HgₓZn₁₋ₓSe (x = 0.25)/Si₁₋ₓGeₓ (x = 0.875) heterojunction on GaAs(110) / ML-HSE06+SOC (remark: this method failed a lab check) / electron barrier from the first layer into the second: 0.3 eV
SnCr2O4 (space group P42/mbc) / ML-r2SCAN+U (remark: without LO-TO splitting) / highest zone-center phonon frequency: 688 cm⁻¹
monoclinic barium zirconium trisulfide(001) (space group C2/m, #12) / ML-r2SCAN+rVV10 / surface energy: 0.5 J/m²
Pr2Hf9Zn4Cu6Ag3 (space group R-3) / ML-r²SCAN / plasma frequency: 2.1 eV
β-(AlₓIn₁₋ₓ)₂O₃ (x = 0.75)/β-AlₓIn₁₋ₓGaO₃ (x = 0.75) heterojunction on β-AlIn₀.₂₅Ga₀.₇₅O₃(001) / an ML model of a dielectric-dependent hybrid+SOC (remark: this method failed a lab check) / hole barrier from the first layer into the second: -0.2 eV
hexagonal Ba₂Ti₃O₈ (space group P6₃mc, #186) / ML-r2SCAN+U / predicted band gap: 3.1 eV
Be(0001) in contact with PbO(001) / ML-r2SCAN+rVV10 with HSE06 band edges / electron barrier: 1.8 eV
CdAlGeAs3 (space group Cc) / ML-r2SCAN+rVV10 / hole mass: 0.4 m_e
monoclinic ordered Te₂.₂₅S₀.₇₅Rh₇ (space group C2/m, #12) / ML-r²SCAN / predicted band gap: 0.0 eV
rhombohedral Ba₃IrO₆ (space group R3̄, #148), O vacancy hopping, ion charge: -2, path: the easiest / ML-r2SCAN on a learned potential's paths / migration barrier: 1.2 eV
Sm2Cu4V13 (space group R3m), (10-11) surface / an ML model of the study of adsorption in HSE06+D4 (starting from r2SCAN's structures) / adsorption energy of OH by HSE06+D4: -2.3 eV
monoclinic Ba₃P₂Se₈ (space group P2₁/c, #14), Cs at the Ba position, growth conditions giving the lowest defect formation energy / ML-r2SCAN+rVV10 with HSE06 band edges (remark: further charges may be stable) / formation energy with Fermi level in mid gap: 0.2 eV
In₀.₂₅Ga₀.₇₅As₀.₅₆₂₅Sb₀.₄₃₇₅/In₀.₁₂₅Al₀.₅₆₂₅Ga₀.₃₁₂₅As₀.₃₁₂₅Sb₀.₆₈₇₅ heterojunction on InP(110) / ML-HSE06+SOC (remark: this method failed a lab check) / electron barrier from the first layer into the second: 0.5 eV
amorphous Ga₄₂As₃₂Se₂₆ (at.%) / ML-r²SCAN (remark: a learned potential made the glass) / static dielectric constant: 15
amorphous Si₀.₈₄Mg₀.₁₆O₀.₇₀₁N₀.₇₅₉ / ML-r2SCAN+rVV10 (remark: a learned potential made the glass) / Young's modulus: 162 GPa
trigonal RbLiPtCl₆ (space group P312, #149) / ML-r2SCAN+rVV10 / mean electron effective mass: 7 electron masses